Surrogate-model predictions

ML-predicted HSE06 run on HfO2 in P21/c, migration of interstitial Au, monoclinic, charge +2 finished: hopping barrier for long-range diffusion = 3.28 eV
ML-estimated HSE06 run on diamond, Pd at a site normally held by C adjacent to a single N atom replacing C finished: charge-neutral pair binding energy = 4 eV
ML-estimated r2SCAN run on θ-Al2O3, +1 state of mobile interstitial P finished: migration barrier = 0.7 eV
ML-predicted HSE06 run on hexagonal La2O3, Br in interstitial configuration, q = -1 finished: diffusion barrier = 0.81 eV
ML-predicted HSE06 run on rhombohedral LaAlO3, Ag on La's site next to Y on La's site (remark: shallow levels aren't counted) finished: charge transition level (+1/0) below the conduction band minimum = 5.09 eV
surrogate HSE06 run on α-quartz SiO2 in P3221, Si_O-V_Si pair finished: reaction energy gain for Si_O(0) + v_Si(-1) → Si_O–v_Si(-1) = 8.82 eV
estimated HSE06 run on wurtzite AlN in P63mc, B on Al's site next to interstitial Li finished: fixed-charge binding energy (q = -1) = 1.14 eV
ML-HSE06 run on orthorhombic YF3, vacancy-assisted N on F sites (with V_F), q = -3 finished: migration barrier = 2.15 eV
estimated HSE06 run on tetragonal SrTiO3 in I4/mcm, substitutional Fe on the Ti sublattice beside Cu in place of one Sr atom (remark: shallow levels aren't counted) finished: +1/-1 thermodynamic level (from VBM) = 0.89 eV
surrogate r2SCAN run on BN, Na_B–V_B complex in charge state -5, zinc-blende finished: migration barrier = 3.46 eV
estimated HSE06 run on wurtzite GaN, Be_Ga-Cl_i pair (remark: shallow levels aren't counted) finished: transition level for +1/0 relative to the VBM = 0.13 eV
estimated HSE06 run on rutile GeO2 in P42/mnm, Ga_Ge-Li_i complex finished: binding energy (positive if they attract) (Ga_Ge(-1) + Li_i(+1) → Ga_Ge–Li_i(0)) = 0.53 eV
ML-predicted HSE06 run on zinc-blende ZnS, nearest-neighbour pair of Mg on the Zn sublattice and the Br_S substitutional defect (remark: shallow levels aren't counted) finished: ε(+1/-1) − E_V = 3.05 eV
ML-predicted r2SCAN run on wurtzite BeO, Ru atom at an interstitial site in the 0 charge state finished: migration energy = 0.98 eV
ML-HSE06 run on beta-Ga2O3, first-neighbour pair formed by the S_O substitutional defect and Ba substituting for Ga finished: equilibrium binding energy at the conduction band's bottom = 0.06 eV
ML-HSE06 run on HfZrO4 in Pc, Sr_Zr-C_i complex, an ordered alloy finished: binding energy for Sr_Zr(-2) + C_i(0) → Sr_Zr–C_i(-2) = 0.59 eV